Machine-learning estimates, not calculations

[ML-estimated r2SCAN+rVV10] Mg(0001) coating on Zr-terminated Zr2SnC(0001) (remark: this method has passed no lab check, and failed one on pairs that react): work of separation (WoS) = 2.4 J m⁻²
[ML-estimated r2SCAN+rVV10] PbTi3O7(100) with a Bi2GeTe4(0001) overlayer: work of interfacial separation = 0.28 J m⁻²
[ML-estimated r2SCAN+rVV10] Cu2ZnGeS4(103) with a Cu2SiS3(010) overlayer: work of interfacial separation = 0.77 J m⁻²
[ML-estimated r2SCAN+rVV10] Sr2Nb5O9(001) with a Hf3Al3C5(0001) overlayer: work of interfacial separation = 2.11 J m⁻²
[ML-estimated r2SCAN+rVV10] YCo5(10-10) with a TaSi2(10-10) overlayer: work of interfacial separation = 4.97 J m⁻²
[ML-estimated r2SCAN+rVV10] TiRu(110) with a PdAs2(110) overlayer: work of interfacial separation = 3.24 J m⁻²
[ML-estimated r2SCAN+rVV10] SrMg2Bi2(0001) with a TiAlN2(001) [rock salt (100)] overlayer (remark: this method failed a lab check: work of separation): work of interfacial separation = 0.99 J m⁻²
[ML-estimated r2SCAN+rVV10] Pm-3m PdCu3(100) on P-4m2 AlInP2(001) [zincblende (100)] (remark: this method failed a lab check: work of separation): work of interfacial separation = 2.01 J m⁻²